crystal & symmetry & theory & plasma frequency [eV] \\
\hline
rhombohedral Cr$_{2}$V$_{5}$ & #166 & ML-DFT-r2SCAN & 4.72 \\
monoclinic Sr$_{3}$Cu$_{2}$Pd$_{2}$ & #12 & ML-DFT-r2SCAN & 3.63 \\